Estimated by a model fitted to DFT

| crystal | functional | remark | work of separation [J/m²] |
|---|---|---|---|
| Zn(0001) deposited on TaTe4(100) | ML-estimated r²SCAN+rVV10 | - | 0.49 |
| Pnnm PtGe2(010) on Fm-3m Mg2Si(110) | ML-estimated r²SCAN+rVV10 | this method failed a lab check: work of separation | 1.71 |
| MnSb(10-10) deposited on NbSe2(0001) | ML-estimated r²SCAN+rVV10 | - | 0.57 |
| film of Nb(110) on ilmenite-type MgTiO3(0001) | ML-estimated r²SCAN+rVV10 | this method failed a lab check: a work of adhesion's change between two substrates | 1.73 |
| film of Tl(0001) on GeO2(110) (rutile type) | ML-estimated r²SCAN+rVV10 | this method failed a lab check: a work of adhesion's change between two substrates | 0.74 |
| NdZn(100) deposited on SiTe2(01-11) | ML-estimated r²SCAN+rVV10 | - | 2.39 |
| Si2N2O(110) deposited on Cr2O3(01-12) | ML-estimated r²SCAN+rVV10 | - | 2.99 |
| PdHg(101) deposited on Nb3Si(110) | ML-estimated r²SCAN+rVV10 | - | 3.35 |
| TiC(100) deposited on cubic PbTiO3(100) | ML-estimated r²SCAN+rVV10 | this method failed a lab check: work of separation | 1.44 |
| TiB(001) deposited on Cu(110) | ML-estimated r²SCAN+rVV10 | - | 3.66 |
| V(110) on SrO(110) (rock salt structure) | ML-estimated r²SCAN+rVV10 | this method failed a lab check: a work of adhesion's change between two substrates | 1.96 |
| VNi3(112) deposited on VTc(111) | ML-estimated r²SCAN+rVV10 | - | 4.45 |
| Ir(111) deposited on AlPO4(0001) | ML-estimated r²SCAN+rVV10 | this method failed a lab check: work of separation | 1.43 |
| Fd-3m LiGa(110) on P63/m Nb3Te4(10-10) | ML-estimated r²SCAN+rVV10 | - | 1.15 |
| SrGeTeO6(0001) deposited on MgPdF6(0001) | ML-estimated r²SCAN+rVV10 | - | 1.97 |
| RbLaSe2(10-14) deposited on AgGaS2(110) | ML-estimated r²SCAN+rVV10 | - | 0.55 |